Machine-learning estimates, not calculations

At the ML-estimated r2SCAN+rVV10 level, Cmcm Al2TiO5(010) on R3m CsGeI3(11-20) shows a work of interfacial separation of 0.46 J m-2.